| compound | space group | method | electron effective mass [m_e] |
|---|---|---|---|
| As2 Ge3 Pt1 | P1, #1 | ML-r²SCAN | 0.173 |
| As3 Hf1 O12 Ta1 | P1, #1 | ML-r²SCAN | 1.87 |